Approximate values: calculated results with some random noise added.

The approximate PBE0 result for the metastable ε(0/−) − Ev of C incorporated on the O sublattice in m-HfO2 is about 2.72 eV.
In approximate r2SCAN+rVV10 with HSE06 band edges, the conduction band offset ΔEc (positive if lower in ZrO2) associated with cubic ScAuSn(110) grown on cubic ZrO2(110) is -0.6 eV.
In this work, the binding energy (energy cost of separating the pair) for EF at midgap for a pair made of Hf incorporated on the Al sublattice and O incorporated on the N sublattice in AlN at the approximate hybrid DFT (HSE06) level is about -0.5 eV.
Modelling Zn migration by the interstitial mechanism in GaN (P63mc, wurtzite, charge +2) with approximate hybrid DFT (HSE06), one finds that the E_mig within the (0 0 1) plane is 1.32 eV.
Applied to a pair made of B incorporated on the Si sublattice and a vacant Si site in 4H-SiC (remark: B_Si–v_Si can rearrange into a lower defect), approximate hybrid DFT (HSE06) gives the Ec − ε(−/2−) as 0.96 eV.
